Output of a DFT surrogate for possibly hypothetical materials (not simulated directly).

We ran ML-r2SCAN on HfZrPdCu (Amm2) and found that its absorptive part of the interband relative permittivity at 0.5 eV is 76.